Machine-learning estimates, not calculations

When a single C interstitial directly beside a single Si interstitial in c-Si is calculated with surrogate HSE06, the charge-neutral pair binding energy is 3.27 eV.
When P at a site normally held by Al with a single F interstitial as its nearest neighbour in α-Al2O3 is calculated with ML-HSE06, the energy released by the reaction P_Al(-4) + F_i(-1) → P_Al–F_i(-5) is -0.57 eV.
We ran estimated HSE06 on substitutional Al on the Hf site adjacent to a vacancy left by a missing Hf atom in m-HfO2 and found that its binding energy (attraction positive) for Al_Hf(-1) + v_Hf(0) → Al_Hf–v_Hf(-1) is 0.77 eV.
We ran surrogate HSE06 on the Nb_Si-V_Si pair in charge state +4 in SiC (3C) and found that its migration barrier is 5.51 eV.